Calculated results with some random noise added

crystal & symmetry & case & method & result \\
\hline
wurtzite GaN & - & Al on Ga's site next to Li on Ga's site & approximate HSE06 & complex binding energy for total charge -1 -0.33 eV \\
HfO2 & Pca21 & Si_Hf-Sr_Hf complex & approximate HSE06 & binding energy for E_F pinned at mid-gap 0.74 eV \\
GeO2 & - & vacancy-mediated S_O (V_O partner) in charge state +2, rutile & approximate r2SCAN & diffusion barrier (within the (0 0 1) plane) 2.26 eV \\
diamond (C) & - & nearest-neighbor pair of a N_C substitution and As at a C site & approximate HSE06 & +1/0 level relative to the VBM 2.53 eV \\